Calculated results with some random noise added

compound  symmetry  case  functional  remark  result
diamond cubic Si  -  Mn–B complex (Mnᵢ–B_Si)  approximate HSE06  -  binding energy E_b ((B_Si–Mnᵢ) (q = +1) from B_Si (q = -1) + Mnᵢ (q = +2), positive means attraction) 0.95 eV
monoclinic HfO₂  P2₁/c  Y–Ti complex (YHf–TiHf)  approximate HSE06  -  charge-state transition level (3-/2-) referenced to the VBM 5.55 eV
zincblende GaAs  F-43m  Se–In complex (SeAs–InGa)  approximate HSE06  -  binding energy E_b ((In_Ga–Se_As) (q = +1) from In_Ga (q = 0) + Se_As (q = +1), positive means attraction) 0.18 eV
ordered Hf₀.₅Zr₀.₅O₂  Pc  N–La complex (NO–LaZr), alloy with ordered site occupancy  approximate HSE06  La_Zr–N_O(+4) has rearranged away from the named sites; La_Zr–N_O(+4) may not be converged  charge-state transition level (2+/4+) under the CBM 4.31 eV